Surrogate-model predictions

Co(0001)–Ga-terminated 211 MAX-type Ti2GaC(0001) interface | estimated r2SCAN+rVV10 (remark: this method has passed no lab check, and failed one on pairs that react) | work of separation (WoS) 3.87 J/m²
Pm-3m ScRh3(111) on Fm-3m LaTe(100) | estimated r2SCAN+rVV10 | work of interfacial separation 2.39 J/m²
Im-3m Ta(111) grown on R-3m Sr2NI(0001) | estimated r2SCAN+rVV10 (remark: this method failed a lab check: work of separation) | work of interfacial separation 0.64 J/m²
Fd-3m Lu2Sn2O7(110) grown on Pnma ScAlO3(100) | estimated r2SCAN+rVV10 | work of interfacial separation 1.47 J/m²
Im-3m W(110) on P63/mmc Li3As(10-10) | estimated r2SCAN+rVV10 (remark: this method failed a lab check: work of separation) | work of interfacial separation 1.45 J/m²
Pm-3m SmRh(110) grown on P63/mmc BaAgP(0001) | estimated r2SCAN+rVV10 (remark: this method failed a lab check: work of separation) | work of interfacial separation 1.04 J/m²
Pa-3 PdAs2(111) grown on Pnma BaBr2(001) | estimated r2SCAN+rVV10 (remark: this method failed a lab check: work of separation) | work of interfacial separation 0.56 J/m²
Im-3m K(111) grown on Fm-3m Ni(100) | estimated r2SCAN+rVV10 | work of interfacial separation 1.23 J/m²
Ta(110)–Ga2O3(010) (β-gallia type) interface | estimated r2SCAN+rVV10 (remark: this method failed a lab check: a work of adhesion's change between two substrates) | work of separation (WoS) 3.53 J/m²
Cmcm Nb2B3(010) on I4/mmm HfH2(112) | estimated r2SCAN+rVV10 | work of interfacial separation 3.8 J/m²
P213 CoSi(110) grown on P42/nmc ZrO2(100) | estimated r2SCAN+rVV10 (remark: this method failed a lab check: work of separation) | work of interfacial separation 1.36 J/m²
P-31c Ti6O(0001) on I4/mcm Ta2Si(112) | estimated r2SCAN+rVV10 | work of interfacial separation 4.93 J/m²
Im-3m Li(111) grown on Immm K2PtS2(001) | estimated r2SCAN+rVV10 (remark: this method failed a lab check: work of separation) | work of interfacial separation 0.64 J/m²
I4/mmm TiGa3(101) grown on Fd-3m Bi2Ru2O7(111) | estimated r2SCAN+rVV10 | work of interfacial separation 3.04 J/m²
Im-3m Ra(110) grown on P4/nmm LaOF(101) | estimated r2SCAN+rVV10 (remark: this method failed a lab check: work of separation) | work of interfacial separation 0.55 J/m²
P21/c Pd7Se2(10-1) grown on Pm-3m TmMg(100) | estimated r2SCAN+rVV10 | work of interfacial separation 4.23 J/m²
Na(110)–β-NaFeO2-type MgSiN2(100) interface | estimated r2SCAN+rVV10 (remark: this method failed its lab check) | work of separation (WoS) 1.06 J/m²
P21/c Ba3As14(010) grown on P21/c HfO2(10-1) | estimated r2SCAN+rVV10 | work of interfacial separation 0.82 J/m²
P6/mmm TaB2(10-12) grown on R32 Ni3S2(21-31) | estimated r2SCAN+rVV10 | work of interfacial separation 2.48 J/m²
P-3m1 Zr5Te6(10-10) on R-3m CuInO2(01-12) | estimated r2SCAN+rVV10 (remark: this method failed a lab check: work of separation) | work of interfacial separation 0.94 J/m²
P42/mnm TiO2(100) on Fm-3m YN(100) | estimated r2SCAN+rVV10 | work of interfacial separation 0.76 J/m²
Ru(0001)–BaO-terminated cubic perovskite-type BaTiO3(001) interface | estimated r2SCAN+rVV10 (remark: this method failed a lab check: a work of adhesion's change between two substrates) | work of separation (WoS) 0.87 J/m²
Fm-3m LaS(100) grown on Pnma PbCl2(100) | estimated r2SCAN+rVV10 (remark: this method failed a lab check: work of separation) | work of interfacial separation 0.82 J/m²
P4/mmm CuAu(101) grown on P-3m1 La2O3(01-11) | estimated r2SCAN+rVV10 (remark: this method failed a lab check: work of separation) | work of interfacial separation 0.91 J/m²